K3Bi2(PO4)3 (C2/c), P on K's site | ML-r2SCAN with HSE06 band edges (remark: further charges may be stable) | (0/+1) thermodynamic transition level above the valence band edge: 3.7 eV
tetragonal Cs1 Na1 Se1 (P4/nmm), N substituting for Se | ML-HSE06 (remark: further charges may be stable) | (0/+1) thermodynamic transition level above the valence band edge: 1.1 eV
trigonal Nb2 S5 (P321), Br substituting for S | ML-r2SCAN+rVV10 with HSE06 band edges (remark: further charges may be stable) | (0/+1) thermodynamic transition level above the valence band edge: 0.7 eV
Ag4ThMo4O16 (C2/c), O vacancy | ML-HSE06 (remark: further charges may be stable) | (0/+1) thermodynamic transition level above the valence band edge: 2.5 eV
LiTaO3 (R3c), interstitial H | ML-r2SCAN with HSE06 band edges (remark: further charges may be stable) | (0/+1) thermodynamic transition level above the valence band edge: 4.7 eV
tetragonal Cu2 Mg1 O4 (I4_1/a), Li substituting for Mg | ML-r2SCAN with HSE06 band edges (remark: further charges may be stable) | (0/+1) thermodynamic transition level above the valence band edge: 0.6 eV
hexagonal moly disilicide (P6_222), Sb substituting for Si | ML-r2SCAN with HSE06 band edges (remark: further charges may be stable) | (0/+1) thermodynamic transition level above the valence band edge: 0.5 eV
tetragonal ordered Sr0.5Ca0.5O (I4_1/amd), Cl substituting for O | ML-r2SCAN with HSE06 band edges (remark: further charges may be stable) | (0/+1) thermodynamic transition level above the valence band edge: 5.0 eV
tetragonal Al1 Cu2 In1 S4 (I-42m), Sn substituting for In | ML-HSE06 (remark: further charges may be stable) | (0/+1) thermodynamic transition level above the valence band edge: 1.1 eV
orthorhombic Ba2 Ga2 O5 (Ima2), F substituting for O | ML-HSE06 (remark: further charges may be stable) | (0/+1) thermodynamic transition level above the valence band edge: 3.1 eV
tetragonal ordered CdTe0.2S0.8 (I-4m2), Cr substituting for Cd | ML-r2SCAN+rVV10 with HSE06 band edges (remark: further charges may be stable) | (0/+1) thermodynamic transition level above the valence band edge: 0.4 eV
monoclinic C6H6CaCl2N2O (Pc), Ce substituting for Ca | ML-r2SCAN with HSE06 band edges (remark: further charges may be stable) | (0/+1) thermodynamic transition level above the valence band edge: 3.9 eV
tetragonal Be1 Cd1 O2 Se4 (I-4), Se-site vacancy | ML-r2SCAN with HSE06 band edges (remark: further charges may be stable) | (0/+1) thermodynamic transition level above the valence band edge: 0.5 eV
VO(PO4) (P4/n), Hf on V's site | ML-HSE06 (remark: further charges may be stable) | (0/+1) thermodynamic transition level above the valence band edge: 0.5 eV
ErIn(BO3)2 (R-3), In on B's site | ML-r2SCAN with HSE06 band edges (remark: further charges may be stable; 4f levels left out) | (0/+1) thermodynamic transition level above the valence band edge: 1.2 eV
orthorhombic vanadium dioxide fluoride (Pmna), O-site vacancy | ML-r2SCAN with HSE06 band edges (remark: further charges may be stable) | (0/+1) thermodynamic transition level above the valence band edge: 3.1 eV
tetragonal Cs1 K1 O1 (I4/mmm), O-site vacancy | ML-HSE06 (remark: further charges may be stable) | (0/+1) thermodynamic transition level above the valence band edge: 2.4 eV
monoclinic La1 Nb1 S4 (C2/c), Nb interstitial | ML-DD-RSH-CAM (remark: further charges may be stable) | (0/+1) thermodynamic transition level above the valence band edge: 1.7 eV
orthorhombic lithium gallium diselenide (Pmc2_1), I substituting for Se | ML-HSE06 (remark: further charges may be stable) | (0/+1) thermodynamic transition level above the valence band edge: 2.3 eV
tetragonal Be1 Cu2 Si1 Te4 (I-42m), Te-site vacancy | ML-DD-RSH-CAM (remark: further charges may be stable) | (0/+1) thermodynamic transition level above the valence band edge: 0.2 eV
rhombohedral O6 Sc3 Y1 (R-3), O-site vacancy | ML-HSE06 (remark: further charges may be stable) | (0/+1) thermodynamic transition level above the valence band edge: 4.2 eV
monoclinic Al2 Ca4 Hf2 O11 (C2), Si substituting for Al | ML-HSE06 (remark: further charges may be stable) | (0/+1) thermodynamic transition level above the valence band edge: 5.4 eV
In2Te3S2 (C2/m), Te vacancy | ML-HSE06 (remark: further charges may be stable) | (0/+1) thermodynamic transition level above the valence band edge: 0.4 eV
monoclinic Au1 O1 Te1 Y1 (P2_1/c), Sm substituting for Au | ML-r2SCAN with HSE06 band edges (remark: further charges may be stable; 4f levels left out) | (0/+1) thermodynamic transition level above the valence band edge: 0.9 eV
tetragonal Be1 Cd4 Se5 (I-4), Al substituting for Be | ML-r2SCAN+rVV10 with HSE06 band edges (remark: further charges may be stable) | (0/+1) thermodynamic transition level above the valence band edge: 2.0 eV
Mg2C (Fm-3m), Al on C's site | ML-r2SCAN with HSE06 band edges (remark: further charges may be stable) | (0/+1) thermodynamic transition level above the valence band edge: 0.8 eV
HfSiO4 (I41/amd), Nb on Hf's site | ML-r2SCAN with HSE06 band edges (remark: further charges may be stable) | (0/+1) thermodynamic transition level above the valence band edge: 3.7 eV
cubic germanium carbide (F-43m), N substituting for C | ML-DD-RSH-CAM (remark: further charges may be stable) | (0/+1) thermodynamic transition level above the valence band edge: 2.5 eV
triclinic AgC3As2H6Po (P-1), H-site vacancy | ML-HSE06 (remark: further charges may be stable) | (0/+1) thermodynamic transition level above the valence band edge: 0.5 eV
monoclinic Ca4 Hf1 N4 (P2_1/c), N interstitial | ML-HSE06 (remark: further charges may be stable) | (0/+1) thermodynamic transition level above the valence band edge: 1.0 eV
trigonal B16 N16 O6 Ti3 (P-3), O-site vacancy | ML-r2SCAN with HSE06 band edges (remark: further charges may be stable) | (0/+1) thermodynamic transition level above the valence band edge: 1.7 eV
monoclinic As1 Ba1 Se3 (P2_1/c), F substituting for Se | ML-HSE06 (remark: further charges may be stable) | (0/+1) thermodynamic transition level above the valence band edge: 1.0 eV